These calculated values have been blurred a little, so none is exact

approximate r2SCAN run on Al2O3, Hf interstitial, q = +4, θ-phase (remark: The lowest form distorts the whole of the smaller supercell, so paths through it had only the larger one's lighter search; In r2SCAN a form with the displaced host atom further from the guest, or the host further rearranged, lies up to 0.3 eV below the lowest compact form) finished: hopping barrier for long-range diffusion (along [0 1 0]) = 1.7 eV
approximate HSE06 run on silicon, substitutional Bi on the Si site in the first coordination shell of substitutional Pt on the Si site (remark: at or just beyond a band edge in HSE06) finished: thermodynamic +2/+1 level above the valence band = -0.06 eV
approximate HSE06 run on zircon (ZrSiO4), La-on-Zr substitution as a nearest neighbour of N substituting for O finished: binding energy associated with La_Zr(-1) + N_O(-1) → La_Zr–N_O(-2) = -0.97 eV
approximate r2SCAN run on AlN (P63mc), interstitial Be diffusion, wurtzite, charge +2 (remark: The lowest form's or the saddle's largest moves, in the smaller cell and then in HSE06, add up to over 0.8 Å, so HSE06's value is less sure) finished: kinetic barrier to long-range diffusion (within the (0 0 1) plane) = 0.7 eV
approximate HSE06 run on rutile SnO2, nearest-neighbour pair of the H_i defect and a vacancy on the Sn sublattice (remark: v_Sn–H_i can rearrange into a lower defect; v_Sn can rearrange into a lower defect) finished: binding energy (positive if they attract) (v_Sn(-3) + H_i(+1) → v_Sn–H_i(-2)) = 3.09 eV
approximate HSE06 run on bixbyite Y2O3, Si atom occupying an Y site next to substitutional Si on the Y sublattice (remark: the host may rearrange around Si_Y–Si_Y(0)) finished: energy gain upon Si_Y(-1) + Si_Y(+1) → Si_Y–Si_Y(0) = 0.52 eV
approximate HSE06 run on α-quartz SiO2, Mg substituting for Si next to Mg at a Si site (remark: Mg_Si–Mg_Si(-4) may not be converged; Mg_Si–Mg_Si can rearrange into a lower defect) finished: binding energy of the complex formed via Mg_Si(-2) + Mg_Si(-2) → Mg_Si–Mg_Si(-4) = -2.33 eV
approximate HSE06 run on m-HfO2, complex of carbon in place of one oxygen atom and tungsten substituting for hafnium (remark: some electrons of C_O–W_Hf(-4) may be the host's own; C_O–W_Hf can rearrange into a lower defect) finished: binding energy of the pair in charge state -4 = -0.31 eV
approximate HSE06 run on monoclinic ZrO2 (P21/c), Sr_Zr-V_O complex finished: ε(0/-1) − E_V = 4.56 eV
approximate r2SCAN run on Cu2O (Pn-3m), interstitial calcium diffusion, cuprite, charge +2 finished: rate-limiting migration barrier (in all three dimensions) = 0.01 eV
approximate HSE06 run on orthorhombic Si2N2O, oxygen replacing a nitrogen atom finished: transition level above valence band (+1/-1) = 4.57 eV
approximate HSE06 run on wurtzite GaN, In substituting for Ga next to Li replacing a Ga atom finished: thermodynamic -1/-2 level above the valence band = 0.73 eV
approximate r2SCAN run on TiO2 (P42/mnm), migration of interstitial silver, rutile, charge +1 finished: long-range migration barrier (along [0 0 1]) = 0.46 eV
approximate HSE06 run on β-Si3N4, germanium substituting for silicon next to a magnesium atom occupying a silicon site (remark: Ge_Si–Mg_Si(-2) is lower with its parts further apart) finished: energy lowering upon pairing, Ge_Si(0) + Mg_Si(-2) → Ge_Si–Mg_Si(-2) = -0.26 eV
approximate HSE06 run on zinc-blende InP, O_P substitution next to an In vacancy (remark: O_P–v_In(+4) can rearrange into a lower defect; the host may rearrange around O_P–v_In(+4); O_P–v_In(+2) can rearrange into a lower defect; O_P–v_In can rearrange into a lower defect; the host may rearrange around O_P–v_In(+2); at or just beyond a band edge in HSE06) finished: transition level above valence band (+4/+2) = -0.44 eV
approximate HSE06 run on cubic Sc2O3 (Ia-3), V_Sc vacancy (remark: the host may rearrange around v_Sc(+1)) finished: transition level above valence band (+1/0) = 0.61 eV
approximate HSE06 run on bulk 2H-MoS2, F at a site normally held by S paired with W at a site normally held by Mo at nearest-neighbour distance finished: pair binding energy at total charge 0 = 0.58 eV
approximate HSE06 run on diamond, As_C-C_i complex finished: complex binding energy for total charge +2 = 0.19 eV
approximate HSE06 run on bulk 2H-WS2, one Ta atom in place of a host W atom immediately neighbouring C on the S sublattice finished: binding energy of the neutral pair = -0.1 eV
approximate HSE06 run on β-Ga2O3, Ca replacing a Ga atom next to Ti substituting for Ga finished: stabilization energy of the pair in Ca_Ga(-1) + Ti_Ga(+1) → Ca_Ga–Ti_Ga(0) = 0.72 eV
approximate HSE06 run on 4H-SiC, nearest-neighbor pair of Cl in place of one C atom and Be substituting for Si finished: fixed-charge binding energy for Be_Si(-2) + Cl_C(+2) → Be_Si–Cl_C(0) = 3.74 eV
approximate HSE06 run on zinc-blende ZnTe, empty Te lattice site with the Zn monovacancy as its nearest neighbour finished: charge transition level (0/-2) below the conduction band minimum = 1.04 eV
approximate HSE06 run on bixbyite In2O3, fluorine substituting for oxygen paired with an oxygen vacancy finished: complex binding energy, F_O(+1) + v_O(+1) + e⁻ → F_O–v_O(+1) = 0.1 eV
approximate HSE06 run on rock-salt MgO, nearest-neighbor pair of Ti substituting for Mg and Sc in place of one Mg atom finished: binding energy (positive if they attract) (Sc_Mg(+1) + Ti_Mg(0) → Sc_Mg–Ti_Mg(+1)) = 0.29 eV